Surrogate-model predictions

We ran surrogate r2SCAN+rVV10 on P63/mmc nickel antimonide (10-10)/P63/mmc thallium indium disulfide (0001) (remark: this method failed a lab check: work of separation) and found that its ideal work of separation is 0.5 J m-2.
When P21/c Co2Al9(101)/P63/mmc chromium antimonide (10-10) is calculated with surrogate r2SCAN+rVV10, the ideal work of separation is 1.8 J m-2.
We ran surrogate r2SCAN+rVV10 on P63mc molybdenum mononitride (10-10)/Pm-3m strontium zirconate (100) (remark: this method failed a lab check: work of separation) and found that its ideal work of separation is 2.2 J m-2.
When Pt3Sn(111) on TiSi2(010) (C54 structure) is calculated with surrogate r2SCAN+rVV10 (remark: this method has passed no lab check, and failed one on pairs that react), the ideal work of separation is 3.6 J m-2.
When P63/mmc chromium aluminum carbide (10-10)/P6/mmm tantalum diboride (10-11) is calculated with surrogate r2SCAN+rVV10, the ideal work of separation is 2 J m-2.
When I41/amd Mg2NF(001)/Fm-3m lead selenide (100) is calculated with surrogate r2SCAN+rVV10, the ideal work of separation is 1.1 J m-2.
We ran surrogate r2SCAN+rVV10 on Fd-3m YPt2(111) on I4/mcm Ni2B(110) and found that its ideal work of separation is 3.7 J m-2.
When P63/mmc samarium(0001)/F-43m gallium phosphide (110) is calculated with surrogate r2SCAN+rVV10 (remark: this method failed a lab check: work of separation), the ideal work of separation is 2.3 J m-2.
When P4/mmm TaRu(110)/Cmcm BaPd(010) is calculated with surrogate r2SCAN+rVV10, the ideal work of separation is 2.2 J m-2.
When K(110) on InTaO4(010) (wolframite structure) is calculated with surrogate r2SCAN+rVV10 (remark: this method failed a lab check: a work of adhesion's change between two substrates), the ideal work of separation is 1.2 J m-2.
We ran surrogate r2SCAN+rVV10 on Fm-3m aluminum(100)/I4/mcm pentatantalum trisilicide (110) and found that its ideal work of separation is 3.7 J m-2.
We ran surrogate r2SCAN+rVV10 on R-3m Bi3Se4(0001) on R-3m CuInO2(11-20) (remark: this method failed a lab check: work of separation) and found that its ideal work of separation is 0.5 J m-2.
We ran surrogate r2SCAN+rVV10 on Immm K2PtS2(011) on F-43m GaAs(100) and found that its ideal work of separation is 0.7 J m-2.
When P63/mmc titanium(10-11)/Pm-3m iron rhodium (110) is calculated with surrogate r2SCAN+rVV10, the ideal work of separation is 4.4 J m-2.
We ran surrogate r2SCAN+rVV10 on P63/mmc beryllium(0001)/Pm-3n trimolybdenum silicide (111) and found that its ideal work of separation is 4 J m-2.
When Fm-3m silver(100)/P6/mmm yttrium diboride (10-10) is calculated with surrogate r2SCAN+rVV10, the ideal work of separation is 2.5 J m-2.